Machine-learning estimates for known or invented materials.

Task: estimate the ML-HSE06 with spin–orbit coupling result for the Ga₀.₀₆₂₅Al₀.₉₃₇₅As/In₀.₂₅Al₀.₄₃₇₅Ga₀.₃₁₂₅As₀.₅P₀.₅ heterojunction (substrate: GaAs₀.₆₈₇₅Sb₀.₃₁₂₅(110)) (remark: this method failed a lab check).
Answer: electron barrier from the first layer into the second -0.08 eV

Task: estimate the ML-HSE06 with spin–orbit coupling result for In0.3125Ga0.6875As/Zn0.125Mg0.875S on GaAs(001) (remark: this method failed a lab check).
Answer: electron barrier from the first layer into the second 0.81 eV

Q: What does ML-HSE06 with spin–orbit coupling give for the Cd₀.₁₂₅Zn₀.₈₇₅Se/Al₀.₈₁₂₅Ga₀.₁₈₇₅P₀.₈₇₅Sb₀.₁₂₅ heterojunction (substrate: GaAs(001)) (remark: this method failed a lab check)?
A: The electron barrier from the first layer into the second is -0.02 eV.

Task: estimate the ML-HSE06 with spin–orbit coupling result for the Ge₀.₄₀₆₂₅Si₀.₅₉₃₇₅/Si heterojunction (substrate: Ge(110)) (remark: this method failed a lab check).
Answer: electron barrier from the first layer into the second -0.25 eV

Task: estimate the ML-HSE06 with spin–orbit coupling result for the Al₀.₇₅In₀.₂₅As/Al₀.₈₁₂₅Ga₀.₁₈₇₅As₀.₂₅Sb₀.₇₅ heterojunction (substrate: GaAs(001)) (remark: this method failed a lab check).
Answer: electron barrier from the first layer into the second -0.13 eV

Task: estimate the ML-HSE06 with spin–orbit coupling result for Al0.0625Ga0.9375P/AlP0.875Sb0.125 on GaAs(001) (remark: this method failed a lab check).
Answer: electron barrier from the first layer into the second -0.26 eV

Task: estimate the ML-HSE06 with spin–orbit coupling result for the InAs/In₀.₄₃₇₅Al₀.₃₇₅Ga₀.₁₈₇₅As₀.₇₅Sb₀.₂₅ heterojunction (substrate: InP(001)) (remark: this method failed a lab check).
Answer: electron barrier from the first layer into the second 0.65 eV

Q: What does ML-HSE06 with spin–orbit coupling give for the Al₀.₃₇₅Ga₀.₆₂₅As₀.₆₈₇₅Sb₀.₃₁₂₅/In₀.₄₃₇₅Al₀.₅₆₂₅P₀.₆₂₅Sb₀.₃₇₅ heterojunction (substrate: In₀.₇₅Al₀.₂₅As(001)) (remark: this method failed a lab check)?
A: The electron barrier from the first layer into the second is 0.23 eV.

Task: estimate the ML-HSE06 with spin–orbit coupling result for the Cd₀.₆₈₇₅Zn₀.₃₁₂₅Te/Cd₀.₈₁₂₅Zn₀.₁₈₇₅Te heterojunction (substrate: CdTe(110)) (remark: this method failed a lab check).
Answer: electron barrier from the first layer into the second 0.00 eV

Q: What does ML-HSE06 with spin–orbit coupling give for Ge0.875Sn0.125/Ge0.96875Sn0.03125 on Ge0.96875Sn0.03125(001) (remark: this method failed a lab check)?
A: The electron barrier from the first layer into the second is 0.08 eV.

Task: estimate the ML-HSE06 with spin–orbit coupling result for the InP/Ge₀.₆₈₇₅Si₀.₃₁₂₅ heterojunction (substrate: Si(001)) (remark: this method failed a lab check).
Answer: electron barrier from the first layer into the second 0.11 eV

Task: estimate the ML-HSE06 with spin–orbit coupling result for the GaSb/Ga₀.₉₃₇₅Al₀.₀₆₂₅Sb heterojunction (substrate: AlSb(001)) (remark: this method failed a lab check).
Answer: electron barrier from the first layer into the second 0.02 eV

Task: estimate the ML-HSE06 with spin–orbit coupling result for the Si₀.₅₉₃₇₅Ge₀.₃₁₂₅Sn₀.₀₉₃₇₅/Si₀.₀₆₂₅Ge₀.₈₇₅Sn₀.₀₆₂₅ heterojunction (substrate: AlAs₀.₅₆₂₅Sb₀.₄₃₇₅(001)) (remark: this method failed a lab check).
Answer: electron barrier from the first layer into the second 0.13 eV

Task: estimate the ML-HSE06 with spin–orbit coupling result for In0.375Ga0.625As0.9375Sb0.0625/AlP0.125Sb0.875 on In0.5Ga0.5As(001) (remark: this method failed a lab check).
Answer: electron barrier from the first layer into the second 0.80 eV

Q: What does ML-HSE06 with spin–orbit coupling give for the In₀.₂₅Ga₀.₇₅As₀.₇₅Sb₀.₂₅/In₀.₁₈₇₅Al₀.₂₅Ga₀.₅₆₂₅P heterojunction (substrate: In₀.₂₅Ga₀.₇₅As(001)) (remark: this method failed a lab check)?
A: The electron barrier from the first layer into the second is 0.31 eV.

Q: What does ML-HSE06 with spin–orbit coupling give for the Ga₀.₆₂₅Al₀.₃₇₅P/GaP₀.₈₁₂₅As₀.₁₈₇₅ heterojunction (substrate: Al₀.₈₁₂₅Ga₀.₁₈₇₅P(001)) (remark: this method failed a lab check)?
A: The electron barrier from the first layer into the second is 0.23 eV.

Task: estimate the ML-HSE06 with spin–orbit coupling result for the In₀.₈₁₂₅Ga₀.₁₈₇₅As₀.₃₁₂₅P₀.₆₈₇₅/In₀.₃₁₂₅Al₀.₁₈₇₅Ga₀.₅As₀.₅₆₂₅P₀.₄₃₇₅ heterojunction (substrate: InP(001)) (remark: this method failed a lab check).
Answer: electron barrier from the first layer into the second 0.28 eV

Task: estimate the ML-HSE06 with spin–orbit coupling result for the Ga₀.₈₁₂₅Al₀.₁₈₇₅N/Zn₀.₈₇₅Mg₀.₁₂₅O heterojunction (substrate: GaN(0001)) (remark: this method failed a lab check).
Answer: electron barrier from the first layer into the second -0.44 eV

Task: estimate the ML-HSE06 with spin–orbit coupling result for the Ga₀.₈₁₂₅Al₀.₁₈₇₅As/MgS heterojunction (substrate: AlAs₀.₅₆₂₅P₀.₄₃₇₅(001)) (remark: this method failed a lab check).
Answer: electron barrier from the first layer into the second 0.26 eV

Task: estimate the ML-HSE06 with spin–orbit coupling result for the GaP₀.₂₅As₀.₇₅/Al₀.₃₇₅Ga₀.₆₂₅As₀.₁₈₇₅P₀.₈₁₂₅ heterojunction (substrate: GaAs(001)) (remark: this method failed a lab check).
Answer: electron barrier from the first layer into the second -0.12 eV

Q: What does ML-HSE06 with spin–orbit coupling give for the In₀.₅Al₀.₃₇₅Ga₀.₁₂₅As/InP₀.₉₃₇₅As₀.₀₆₂₅ heterojunction (substrate: GaSb(001)) (remark: this method failed a lab check)?
A: The electron barrier from the first layer into the second is -0.02 eV.

Task: estimate the ML-HSE06 with spin–orbit coupling result for the GaSb₀.₁₂₅As₀.₈₇₅/AlAs heterojunction (substrate: GaP(001)) (remark: this method failed a lab check).
Answer: electron barrier from the first layer into the second -0.35 eV

Task: estimate the ML-HSE06 with spin–orbit coupling result for the In₀.₀₆₂₅Al₀.₈₇₅Ga₀.₀₆₂₅Sb/Al₀.₄₃₇₅In₀.₅₆₂₅As heterojunction (substrate: GaSb(001)) (remark: this method failed a lab check).
Answer: electron barrier from the first layer into the second -0.88 eV

Q: What does ML-HSE06 with spin–orbit coupling give for the Ga₀.₃₇₅Al₀.₆₂₅N/In₀.₁₈₇₅Al₀.₈₁₂₅P heterojunction (substrate: GaN(0001)) (remark: this method failed a lab check)?
A: The electron barrier from the first layer into the second is -0.68 eV.

Q: What does ML-HSE06 with spin–orbit coupling give for the Ga₀.₁₈₇₅In₀.₈₁₂₅As/Hg₀.₄₃₇₅Cd₀.₀₆₂₅Mg₀.₅S₀.₈₁₂₅Se₀.₁₂₅Te₀.₀₆₂₅ heterojunction (substrate: InP(001)) (remark: this method failed a lab check)?
A: The electron barrier from the first layer into the second is 0.22 eV.

Q: What does ML-HSE06 with spin–orbit coupling give for the Ga₀.₃₇₅In₀.₆₂₅As/Cd₀.₆₂₅Zn₀.₃₇₅Se heterojunction (substrate: ZnTe(110)) (remark: this method failed a lab check)?
A: The electron barrier from the first layer into the second is 0.41 eV.

Q: What does ML-HSE06 with spin–orbit coupling give for the Ga₀.₈₁₂₅Al₀.₁₈₇₅Sb/Al₀.₃₇₅In₀.₆₂₅Sb heterojunction (substrate: InP(001)) (remark: this method failed a lab check)?
A: The electron barrier from the first layer into the second is -0.17 eV.

Q: What does ML-HSE06 with spin–orbit coupling give for the MgTe₀.₀₆₂₅S₀.₉₃₇₅/Ge heterojunction (substrate: Zn₀.₆₈₇₅Cd₀.₃₁₂₅S(001)) (remark: this method failed a lab check)?
A: The electron barrier from the first layer into the second is -0.38 eV.

Q: What does ML-HSE06 with spin–orbit coupling give for the Al₀.₆₂₅Ga₀.₃₇₅As₀.₂₅Sb₀.₇₅/AlAs₀.₄₃₇₅P₀.₃₁₂₅Sb₀.₂₅ heterojunction (substrate: GaP(001)) (remark: this method failed a lab check)?
A: The electron barrier from the first layer into the second is -0.07 eV.

Task: estimate the ML-HSE06 with spin–orbit coupling result for GaN/In0.0625Al0.5625Ga0.375N on Al0.0625Ga0.9375N(10−10) (remark: this method failed a lab check).
Answer: electron barrier from the first layer into the second 0.37 eV

Q: What does ML-HSE06 with spin–orbit coupling give for the Ga₀.₆₂₅In₀.₃₇₅Sb/Hg₀.₂₅Cd₀.₆₂₅Mg₀.₁₂₅Se₀.₆₂₅Te₀.₃₇₅ heterojunction (substrate: InP(001)) (remark: this method failed a lab check)?
A: The electron barrier from the first layer into the second is -0.60 eV.

Task: estimate the ML-HSE06 with spin–orbit coupling result for the Ge₀.₆₂₅Si₀.₃₇₅/Si heterojunction (substrate: In₀.₅Ga₀.₅As(001)) (remark: this method failed a lab check).
Answer: electron barrier from the first layer into the second -0.38 eV